Surrogate-model predictions

* zinc-blende GaAs (space group F-43m), W_Ga–V_Ga center: ML-HSE06 (remark: shallow levels aren't counted) E(+/0) - E_VBM 0.23 eV
* wurtzite GaN (space group P63mc), Ca_Ga–Hf_Ga center: surrogate HSE06 (remark: shallow levels aren't counted) E(+/0) - E_VBM 0.15 eV
* β-Si3N4, Ca_Si–Mn_Si center: ML-predicted HSE06 (remark: shallow levels aren't counted) E(3-/4-) - E_VBM 4.29 eV
* α-quartz SiO2, Ga_O–C_i center: ML-HSE06 (remark: shallow levels aren't counted) E(0/-) - E_VBM 5.17 eV